crystal, symmetry, theory, DOS at the Fermi level [per eV per atom]
BaPt3Sc3, R-3, ML-r2SCAN, 0.671
V2GaB4IrRh9, P-62m, ML-r2SCAN, 0.451
Pd4RhAl12, Im-3m, ML-r2SCAN, 0.250
PrNiSn3, Cmmm, ML-r2SCAN, 0.278